These calculated values have been blurred a little, so none is exact

| Formula | Symmetry | Case | Theory | Remark | Result |
|---|---|---|---|---|---|
| α-Al2O3 | R-3c | Y on the Al site next to an extra, interstitial O atom | approximate HSE06 | - | transition level for +1/0 relative to the VBM 0.64 eV |
| rock-salt MgO | - | V_Mg-V_Mg complex | approximate HSE06 | v_Mg–v_Mg(-4) may not be converged | transition level below conduction band (-3/-4) 4.56 eV |
| Ge-I | - | complex of substitutional aluminum on the germanium sublattice and a fluorine interstitial | approximate HSE06 | - | ε(0/-2) referenced to the valence band edge 0.63 eV |
| zinc-blende AlAs | - | W(i) in charge state 0 | approximate HSE06 | At the highest saddle the closed shell isn't the lowest electronic state; If the spin changes on the way, to 2 unpaired electrons, the barrier in r2SCAN could be as low as 2.65 eV | diffusion barrier (in all three dimensions) 2.65 eV |
| polar orthorhombic HfO2 | - | Y substituting for Hf next to a H_i interstitial | approximate HSE06 | - | binding energy of the pair in charge state 0 0.78 eV |
| bixbyite Sc2O3 | - | nearest-neighbor pair of an Al_Sc substitution and Al on the Sc site | approximate HSE06 | - | defect-pair binding energy for Al_Sc(-1) + Al_Sc(0) → Al_Sc–Al_Sc(-1) -0.06 eV |
| cubic BN | - | substitutional C on the B site paired with a single C atom replacing B at nearest-neighbour distance | approximate HSE06 | - | E(+1/0) − E_VBM 4.54 eV |
| 2H-WSe2 | - | V_W-V_W complex | approximate HSE06 | - | binding energy, neutral complex from neutral partners 2.62 eV |